a-Hf-Al-La-Zr-O (cation ratio Hf:Al:La:Zr = 53:19:18:10) by ML-r²SCAN (remark: a learned potential made the glass) → static dielectric constant 19
a-Hf-La-Ta-O (cation ratio Hf:La:Ta = 67:24:9) by ML-r²SCAN (remark: a learned potential made the glass) → static dielectric constant 21
a-Al31.4Si12.2O26.5N29.9 by ML-r²SCAN (remark: a learned potential made the glass) → static dielectric constant 9
a-Hf-Nb-Al-La-O (cation ratio Hf:Nb:Al:La = 54:19:16:11) by ML-r²SCAN (remark: a learned potential made the glass) → static dielectric constant 19
a-(Zn0.75Sr0.25)O by ML-r²SCAN (remark: a learned potential made the glass) → static dielectric constant 12
amorphous Hf43Te32Nb18B7 oxide by ML-r²SCAN (remark: a learned potential made the glass) → static dielectric constant 17
amorphous aluminum-silicon-nitrogen-hydrogen (23 at.% Al, 19 at.% Si, 27 at.% N and 31 at.% H, ρ = 2.708 g/cm³) by ML-r²SCAN (remark: a learned potential made the glass) → static dielectric constant 9
amorphous Si30H48N16O6 at 2.348 g/cm³ by ML-r²SCAN (remark: a learned potential made the glass) → static dielectric constant 6.9